Approximate values from a learned model for materials that may not exist (not first-principles results).

Within ML-HSE06 + SOC, the SiGe (53.125% Ge)/silicon interface, pseudomorphic on Si0.53125Ge0.46875(110) (remark: this method failed a lab check) is found to have a CBO (Si relative to Si0.46875Ge0.53125) of -0.3 eV. the Hg0.375Zn0.5Cd0.125Te/CdMgTe (75% Cd) interface, pseudomorphic on Zn0.375Cd0.625Te(001) was studied in ML-HSE06 + SOC (remark: this method failed a lab check), where its CBO (Cd0.75Mg0.25Te relative to Hg0.375Zn0.5Cd0.125Te) equals 0.5 eV.